ordered Hg0.125Cd0.875Te [No. 216], neutral vacancy on the Hg sublattice, Hg-rich conditions / ML-r2SCAN+rVV10 / E_f: 1.86 eV
Sc(0001) on AlF3(11−20) (rhombohedral trifluoride structure) / ML-r2SCAN+rVV10 (remark: this method failed a lab check) / work of separation W_sep: 1.52 J m⁻²
a-SiO2 with a WOs overlayer / ML-r²SCAN (remark: a learned potential made the glass) / unrelaxed work of separation: 1.40 J m⁻²
K0.5Ag0.5Ta0.75Nb0.25O3/Ba0.5Pb0.5SnO3 heterojunction on NdScO3(001) / an ML model of a dielectric-dependent hybrid + SOC (remark: this method failed a lab check) / conduction band offset ΔEc (positive if lower in K0.5Ag0.5Ta0.75Nb0.25O3): -0.21 eV
HfNi2Ga on Si(110), with segregated Mo / ML-r2SCAN with HSE06 band edges (remark: this method failed a lab check) / n-type barrier height: 0.44 eV
Y2MgF8 [C2/m], Mg on Y's site / ML-r2SCAN with HSE06 band edges (remark: further charges may be stable) / donor level (+1/0) above Ev: 1.37 eV
AuZn (110) on top of monoclinic HfO2 (11-1) / ML-r2SCAN+rVV10 (remark: this method failed a lab check) / work of separation W_sep: 0.94 J m⁻²
(0001)-oriented Al3Ga3AsP5 surface [No. 164] / ML-r²SCAN / ionization potential: 5.25 eV
BaAg2SnS4 [I222] / ML-HSE06 / formation energy per atom: -0.91 eV atom⁻¹
Sc2VCo2 [C2/c] / ML-r²SCAN / incompressibility: 114 GPa
ZrPaCuPb3S8 [No. 36] / ML-r2SCAN+rVV10 / mh*: 1.33 m0
Ag3F4 [F222] / ML-r²SCAN / modulus of rigidity (G): 8.9 GPa